Predictions of a model fitted to DFT for known or invented materials (not calculations).

Task: estimate the ML-r2SCAN and r2SCAN+rVV10 result for Ba4ZnCd3Si4S16 in P312.
Answer: static permittivity 10.7

Task: estimate the ML-r2SCAN meta-GGA result for the (001) surface of Mn2PdPt in I4/mmm.
Answer: work function 4.24 eV

Task: estimate the ML-r2SCAN0 result for orthorhombic RbTlCaO3 in Cmcm.
Answer: electronic permittivity 3.46

Q: What does ML-r2SCAN meta-GGA give for the (011) surface of FeOs2Ge3 in Pnma?
A: The surface energy is 1.54 J/m2.

Task: estimate the ML model of a learned potential result for a-Si-Ta-Al-O-N (cation ratio Si:Ta:Al = 60:23:17, N/(N+O) = 0.15).
Answer: density 3.67 g/cm³

Task: estimate the ML-r2SCAN+U result for tetragonal FeRhNbO6(100) surface in P42nm (from the bulk band edges).
Answer: ionization energy 7.04 eV

Task: estimate the ML-r2SCAN+rVV10 result for F-43m CdTe(110) on Pn-3m SiC2N4(100) (remark: this method failed a lab check).
Answer: work of separation 0.63 J/m²

Q: What does ML-HSE06 hybrid DFT give for tetragonal Mg5VO6 in P4/mmm?
A: The estimated band gap is 3.04 eV.

Task: estimate the ML-r2SCAN meta-GGA result for tetragonal W2NiCu in I-4m2.
Answer: energy of formation 0.13 eV/atom

Q: What does ML-r2SCAN meta-GGA give for orthorhombic Ir5Zn4Sn(501) surface in Pmmm?
A: The work function is 4.94 eV.

Task: estimate the ML-r2SCAN meta-GGA result for orthorhombic ScCuAl2 in Cmcm.
Answer: estimated band gap 0.00 eV

Q: What does ML-r2SCAN meta-GGA give for Al2Ti3 in C2/m?
A: The estimated band gap is 0.00 eV.

Task: estimate the ML-r2SCAN meta-GGA result for amorphous SiO2/HfO2 with a mixed-oxide dipole layer (75% Ti, 25% Al) (remark: a learned potential made the glass; this method failed a lab check; the HfO2 is largely crystalline).
Answer: threshold shift 0.006 V

Q: What does ML-r2SCAN and r2SCAN+rVV10 give for La3MgAlSe7 in P63?
A: The static permittivity is 16.7.

Task: estimate the ML-r2SCAN meta-GGA result for cubic W6FeIr in Pm-3.
Answer: plasma frequency 3.69 eV

Q: What does ML-r2SCAN+rVV10 and PBEsol+U give for triclinic Cs3KNa4Ga8Te16 in P-1?
A: The static permittivity is 11.8.

Q: What does ML-r2SCAN meta-GGA give for diamond(111) covered by TiFe?
A: The interface energy is 2.83 J/m².

Task: estimate the ML-r2SCAN meta-GGA result for orthorhombic CaMgPt2P2(120) surface in Pmc21.
Answer: work function 3.99 eV

Task: estimate the ML-HSE06 + SOC result for the CdSe–In0.4375Ga0.5625P0.4375Sb0.5625 heterointerface (substrate: CdSe0.6875Te0.3125(110)) (remark: this method failed a lab check).
Answer: electron barrier from the first layer into the second 0.10 eV

Q: What does ML-r2SCAN and r2SCAN+rVV10 give for tetragonal Cs2PtH4 in P42/mnm?
A: The electronic permittivity is 2.86.

Task: estimate the ML-r2SCAN meta-GGA result for monoclinic Ca2TiOF6 in Cc.
Answer: electronic permittivity 2.56

Task: estimate the ML-r2SCAN+rVV10 result for a-Ge–As–Te–Se (52 at.% Ge, 11 at.% As, 19 at.% Te and 18 at.% Se) (remark: a learned potential made the glass).
Answer: density 5.15 g/cm³

Q: What does ML-r2SCAN meta-GGA give for hexagonal Pr3Co11B4(0001) surface in P6/mmm?
A: The adsorption energy of O by r2SCAN is -1.54 eV.

Task: estimate the ML-r2SCAN+rVV10, without spin-orbit coupling, averaged at 300 K, over all directions result for orthorhombic SrGa2Se2S2 in Fddd.
Answer: mean hole mass 0.90 mₑ

Task: estimate the ML-r2SCAN meta-GGA result for monoclinic CaSn(AsO4)2(11-2) surface in C2/m (from the bulk band edges).
Answer: ionization energy 8.08 eV

Q: What does ML-r2SCAN+rVV10 with HSE06 band edges give for Au(001) deposited on CaSnO3(001)?
A: The electron barrier is 1.30 eV.

Q: What does ML-r2SCAN+rVV10 give for monoclinic SnN2S2(401) surface in C2/m?
A: The ionization energy is 6.42 eV.

Q: What does ML-r2SCAN meta-GGA give for the In–K antisite pair in trigonal K2In4O7 in P-31m (charge: 0)?
A: The energy to exchange two nearby atoms is 3.11 eV.

Q: What does ML-r2SCAN with HSE06 band edges give for Mn replacing Mg (MnMg) in trigonal MgIn2C2 in P-3m1 (remark: further charges may be stable)?
A: The transition level above valence band (+1/0) is 0.51 eV.

Q: What does ML-BEEF-vdW, on RPBE's structures give for the (001) surface of Cu2Au3 in Pmmn?
A: The adsorption energy of S by BEEF-vdW is -0.43 eV.

Q: What does ML-DFT (PBEsol) give for K3AlSb2O8 in P-3m1 (remark: without LO-TO splitting)?
A: The top optical phonon is 874 cm-1.

Task: estimate the ML-r2SCAN+rVV10 result for a-La–Y–Se (12 at.% La, 8 at.% Y and 80 at.% Se) (remark: a learned potential made the glass).
Answer: formation energy -0.71 eV/atom